Surrogate-model predictions

crystal & method & work of separation [J/m²] \\
\hline
hexagonal Zr$_5$Al$_3$C(10$\bar{1}$0) on a cubic YPt$_3$(110) substrate & ML-estimated r²SCAN+rVV10 & 4.81 \\
tetragonal TaO$_2$(110) on a face-centered cubic Au(100) substrate & ML-estimated r²SCAN+rVV10 & 1.41 \\